Note: every value here is a machine-learned estimate of the named method's result; none was calculated or measured. Some random noise has been added.

The ML-r2SCAN value of the best-site segregation energy for an interface between ErS and Si(111) containing substitutional Sn (remark: an idealized interface) is -0.58 eV.
Within ML-r2SCAN, the interfacial segregation energy for the N_i defect sitting between the V film and the Si(110) surface (remark: an idealized interface) comes to -1.70 eV.
Modelling the Na interstitial at the Sc3Si5/Ge(001) interface (remark: an idealized interface) with ML-r2SCAN, one finds that the interface segregation energy is -1.11 eV.
At the ML-r2SCAN level, the interfacial segregation energy for P on a host lattice site located at the Si(111)/Au3Zn (relaxed from COD 1510522) boundary (remark: an idealized interface) is about -0.82 eV.
If ML-r2SCAN is used for an extra Hf atom between lattice sites at an interface site in the Re/Si(110) stack (remark: an idealized interface), the resulting interface segregation energy (lowest-energy interface site minus semiconductor bulk site) is -3.0 eV.
For Ni at an interstitial site at the Si(001) face beneath a layer of a-ErLaO3 (remark: an idealized interface; a learned potential made the glass), the ML-r2SCAN dopant segregation energy (best interface site relative to the semiconductor interior, negative if the interface is preferred) is about -1.0 eV.
